ML estimates for possibly hypothetical materials:

| Compound | Space group | System | Theory | Remark | Result |
|---|---|---|---|---|---|
| CuIr3Hf4 | #25 | (001) surface | ML-r2SCAN meta-GGA | - | electron work function 4.0 eV |
| CdZr2CaAs4O16 | #166 | - | ML-HSEsol | - | predicted bandgap energy 5.4 eV |
| SrSnO3/SrZrO3 heterojunction (substrate: BaSnO3(001)) | - | - | an ML model of a dielectric-dependent hybrid + spin-orbit coupling | this method failed a lab check | CBM of SrZrO3 relative to SrSnO3 2.0 eV |
| IAsSe3 | #14 | Se vacancy | ML-HSE06 hybrid DFT | further charges may be stable | E(0/+) - E_VBM 0.2 eV |
| Ta3LaO9 | #176 | - | ML-r2SCAN meta-GGA | - | direction-averaged coefficient of linear thermal expansion (CLTE) at 300 K 3 10⁻⁶/K |
| Nb2BaO6 | #81 | (100) surface, from the bulk band edges | ML-r2SCAN meta-GGA | - | IP 6.9 eV |
| film of BaCu4S3 (011) [Cmcm] on ZnSe (110) [F-43m] | - | - | ML-r2SCAN+rVV10 with HSE06 band edges | - | VBM of BaCu4S3 relative to ZnSe 0.9 eV |
| USnO4 | #65 | O vacancy, in the growth limit that most favours this defect | ML-r2SCAN with HSE06 band edges | further charges may be stable | defect formation energy E^f for a mid-gap Fermi level 1.7 eV |